Approximate values from a learned model for materials that may not exist:

With ML-DFT-r2SCAN, we obtain for Hf-doped Al at 450 K an intergranular segregation free energy of -0.3 eV.
Calculations on Ba2In2Sn5 [P4/mmm] with ML-DFT-r2SCAN yield a G of 15 GPa.
Calculations on the In4Sn3O12(001)/FeNi(100) interface, fit 3 with ML-r2SCAN+rVV10 (remark: this method failed a lab check) yield a work of separation (WoS) of 2.6 J m-2.
With ML-r2SCAN+rVV10, we obtain for barium calcium yttrium selenide (Ba2CaYSe4) [P2/m] a G of 33 GPa.
Calculations on zirconium phosphide (Zr6P5) [C2/m] with ML-DFT-r2SCAN yield an electron-phonon resistivity at 300 K of 61 uOhm cm.
With ML-r2SCAN with HSE06's shift, we obtain for a-Hf0.63P0.32Al0.05O1.28N0.57 (remark: a learned potential made the glass; this method failed a lab check) a predicted Tauc gap of 4.1 eV.
With ML-DFT-r2SCAN, we obtain for Ag3AlSiO5 [P2_1/c] an enthalpy of formation of -1.8 eV atom⁻¹.
With ML-DFT-r2SCAN, we obtain for a dilute Zr solute in Nd [P63/mmc] an E_sol relative to the pure solute element of 0.7 eV.
Calculations on the Ca-Cu-Al compound Ca4Cu3Al [Pmm2] with ML-DFT-r2SCAN yield a bulk modulus K of 37 GPa.
Calculations on the Cs-Rb-Ga compound Cs2RbGa9 [I-4m2] with ML-DFT-r2SCAN yield a m_h of 0.24 m_e.
Calculations on the Ag(110)/1L-α-In2Se3 (tetrahedral In down) junction with ML-r2SCAN+rVV10 yield an unrelaxed W_sep of 0.6 J m-2.
Calculations on an amorphous Tm0.6Ga0.4O1.5/4H-SiC stack with ML-r2SCAN with hybrid band edges (remark: a learned potential made the glass; this method failed a lab check; 4f levels left out) yield a conduction band offset (CBO, Tm0.6Ga0.4O1.5 relative to 4H-SiC) of -0.2 eV.